| Formula | Method | Remark | Result |
|---|---|---|---|
| In0.75Al0.25As0.9375Sb0.0625/In0.1875Al0.0625Ga0.75Sb interface (substrate: InP(001)) | ML-HSE06 with spin–orbit coupling | this method failed a lab check | valence band discontinuity ΔE_v (positive if higher in In0.75Al0.25As0.9375Sb0.0625) -0.86 eV |
| InP/AlSb0.9375P0.0625 interface (substrate: GaSb(001)) | ML-HSE06 with spin–orbit coupling | this method failed a lab check | valence band discontinuity ΔE_v (positive if higher in InP) -0.41 eV |
| In0.0625Ga0.9375As0.8125Sb0.1875/InP0.6875As0.3125 interface (substrate: InP(001)) | ML-HSE06 with spin–orbit coupling | this method failed a lab check | valence band discontinuity ΔE_v (positive if higher in In0.0625Ga0.9375As0.8125Sb0.1875) 0.49 eV |
| MgSe/In0.5Al0.0625Ga0.4375As interface (substrate: InP(001)) | ML-HSE06 with spin–orbit coupling | this method failed a lab check | valence band discontinuity ΔE_v (positive if higher in MgSe) -1.80 eV |
| Ga0.875In0.125As/GaAs0.5625P0.25Sb0.1875 interface (substrate: GaAs(001)) | ML-HSE06 with spin–orbit coupling | this method failed a lab check | valence band discontinuity ΔE_v (positive if higher in In0.125Ga0.875As) -0.12 eV |
| GaAs/Mg0.3125Zn0.6875Se interface (substrate: GaAs(001)) | ML-HSE06 with spin–orbit coupling | this method failed a lab check | valence band discontinuity ΔE_v (positive if higher in GaAs) 1.16 eV |
| In0.3125Al0.5Ga0.1875As/CdSe0.75S0.25 interface (substrate: InP(001)) | ML-HSE06 with spin–orbit coupling | this method failed a lab check | valence band discontinuity ΔE_v (positive if higher in In0.3125Al0.5Ga0.1875As) 0.68 eV |
| ZnSe/AlP0.8125As0.1875 interface (substrate: Si0.75Ge0.25(001)) | ML-HSE06 with spin–orbit coupling | this method failed a lab check | valence band discontinuity ΔE_v (positive if higher in ZnSe) 0.01 eV |
| GaAs/Ge0.28125Si0.71875 interface (substrate: Si(001)) | ML-HSE06 with spin–orbit coupling | this method failed a lab check | valence band discontinuity ΔE_v (positive if higher in GaAs) 0.22 eV |
| Ga0.4375Al0.5625N/Al0.875In0.125N interface (substrate: Al0.1875Ga0.8125N(0001)) | ML-HSE06 with spin–orbit coupling | this method failed a lab check | valence band discontinuity ΔE_v (positive if higher in Al0.5625Ga0.4375N) 0.09 eV |
| In0.1875Al0.125Ga0.6875As/Ga0.3125Al0.6875As interface (substrate: AlAs0.5625P0.4375(110)) | ML-HSE06 with spin–orbit coupling | this method failed a lab check | valence band discontinuity ΔE_v (positive if higher in In0.1875Al0.125Ga0.6875As) 0.44 eV |
| Zn0.375Cd0.625Se/In0.75Al0.25P on InP(001) | ML-HSE06 with spin–orbit coupling | this method failed a lab check | valence band discontinuity ΔE_v (positive if higher in Zn0.375Cd0.625Se) -0.29 eV |
| Ga0.875In0.125As/ZnSe interface (substrate: GaAs(001)) | ML-HSE06 with spin–orbit coupling | this method failed a lab check | valence band discontinuity ΔE_v (positive if higher in In0.125Ga0.875As) 0.96 eV |
| AlSb0.5625As0.4375/Ga0.625Al0.375Sb interface (substrate: MgS0.3125Te0.6875(001)) | ML-HSE06 with spin–orbit coupling | this method failed a lab check | valence band discontinuity ΔE_v (positive if higher in AlAs0.4375Sb0.5625) -0.42 eV |
| In0.125Ga0.875P/GaP on Al0.6875Ga0.3125P(001) | ML-HSE06 with spin–orbit coupling | this method failed a lab check | valence band discontinuity ΔE_v (positive if higher in In0.125Ga0.875P) 0.04 eV |
| In0.5Ga0.5P/In0.0625Al0.1875Ga0.75Sb on AlAs(001) | ML-HSE06 with spin–orbit coupling | this method failed a lab check | valence band discontinuity ΔE_v (positive if higher in In0.5Ga0.5P) -1.48 eV |